README: all listed values are machine-learned estimates of what the stated method would give and should not be cited as calculations or measurements. Some random noise has been added.

Estimated HSE06 binding energy (cost of moving the two defects far apart, all species neutral) for the nearest-neighbour configuration of the Hf_Ga substitutional defect and the As vacancy in GaAs: 1.6 eV.
Going by estimated r2SCAN+rVV10, the impurity-modified work of separation for ReB2(10-10) (rhenium diboride structure) covered first with C at 12.3 atoms per nm² and then with Au(001) (remark: this method has passed no lab check, and failed one on pairs that react) should be 1.4 J/m2.
Result for the first-neighbour pair formed by the Ag_i defect and one Cl atom in an interstitial position in Y2O3, estimated HSE06 level, defect binding energy (pair and separate parts all uncharged, positive means bound): 4.1 eV.
Next is CuSe2 on Si(001) with an extra Ru atom between lattice sites at the interface (remark: an idealized interface), where estimated r2SCAN puts the best-site segregation energy at -1.2 eV.
Our estimated r2SCAN estimate of the relaxed interfacial work of separation for an overlayer of Al(001) on LaScO3(100) (orthorhombic perovskite structure) with Cl at an areal density of 6.6 nm^-2 at the buried interface (remark: not checked against measurements) is 1.1 J/m².
Next is one Ta atom in an interstitial position at the boundary between Ge(001) and a film of Yb3Ge5 (AlB2 type with ordered vacancies) (remark: an idealized interface), where estimated r2SCAN puts the segregation energy (dopant energy at the best interface site minus that inside the semiconductor) at -2.6 eV.
Checked the estimated r2SCAN segregation energy for an interstitial O atom at an interface site in the Cr/Si(111) stack (remark: an idealized interface) and got -0.12 eV.
